Learned estimates of DFT results (not simulated directly)

single-layer HfSe2 supported on NiTe2 | ML-r²SCAN+rVV10 with HSE06 band edges (remark: this method failed a lab check) | electron Schottky barrier 0.25 eV
single-layer α-In2Se3 (octahedral In down) supported on In(101) | ML-r²SCAN+rVV10 with HSE06 band edges (remark: this method failed a lab check) | electron Schottky barrier -0.55 eV
single-layer GaSe supported on TiC(100) | ML-r²SCAN+rVV10 with HSE06 band edges (remark: this method failed a lab check) | electron Schottky barrier 1.04 eV
single-layer ZrS2 supported on Zr(0001) | ML-r²SCAN+rVV10 with HSE06 band edges (remark: this method failed a lab check) | electron Schottky barrier 0.56 eV